Sr on amorphous Al2O3 / ML-r2SCAN (remark: a learned potential made the glass; this method failed a lab check) / effective work function of the metal on the dielectric: 3.3 eV
crystalline RuW on amorphous ZrO2 with 4.5 O/nm² between them / ML-r2SCAN (remark: a learned potential made the glass; this method failed a lab check) / effective work function of the metal on the dielectric: 4.5 eV
NiSb on amorphous Al2O3 with 4.5 O/nm² between them / ML-r2SCAN (remark: a learned potential made the glass; this method failed a lab check) / effective work function of the metal on the dielectric: 5.4 eV
crystalline YZrN2 on amorphous Al2O3 with 7 O/nm² between them / ML-r2SCAN (remark: a learned potential made the glass; this method failed a lab check) / effective work function of the metal on the dielectric: 4.3 eV
AgCa on amorphous ZrO2 / ML-r2SCAN (remark: a learned potential made the glass; this method failed a lab check) / effective work function of the metal on the dielectric: 3.6 eV
Mn3Ti/a-Al2O3 gate stack / ML-r2SCAN (remark: a learned potential made the glass; this method failed a lab check) / effective work function of the metal on the dielectric: 3.9 eV
IrRe on amorphous Al2O3 with 2 O/nm² between them / ML-r2SCAN (remark: a learned potential made the glass; this method failed a lab check) / effective work function of the metal on the dielectric: 4.9 eV
V3Ga/a-SiO2 gate stack / ML-r2SCAN (remark: a learned potential made the glass; this method failed a lab check) / effective work function of the metal on the dielectric: 4.2 eV
Mo3V/a-Al2O3 gate stack / ML-r2SCAN (remark: a learned potential made the glass; this method failed a lab check) / effective work function of the metal on the dielectric: 4.0 eV
Fe3Sc/a-ZrO2 gate stack / ML-r2SCAN (remark: a learned potential made the glass; this method failed a lab check) / effective work function of the metal on the dielectric: 3.7 eV
largely disordered BeW/a-ZrO2 gate stack / ML-r2SCAN (remark: a learned potential made the glass; this method failed a lab check) / effective work function of the metal on the dielectric: 3.9 eV
Ta3Ca/a-Al2O3 gate stack / ML-r2SCAN (remark: a learned potential made the glass; this method failed a lab check) / effective work function of the metal on the dielectric: 3.3 eV
TlZr on amorphous Al2O3 / ML-r2SCAN (remark: a learned potential made the glass; this method failed a lab check) / effective work function of the metal on the dielectric: 3.9 eV
crystalline Al3Ta on amorphous ZrO2 / ML-r2SCAN (remark: a learned potential made the glass; this method failed a lab check) / effective work function of the metal on the dielectric: 3.7 eV
V3Bi/a-SiO2 gate stack / ML-r2SCAN (remark: a learned potential made the glass; this method failed a lab check) / effective work function of the metal on the dielectric: 4.2 eV
MoOs/a-HfSiO4 gate stack / ML-r2SCAN (remark: a learned potential made the glass; this method failed a lab check) / effective work function of the metal on the dielectric: 4.3 eV